Values estimated by a neural network for materials that may not exist

OsRu/amorphous HfSiO4 by ML-r2SCAN (remark: a learned potential made the glass) => work of separation with slabs frozen at the interface geometry 1.12 J m⁻²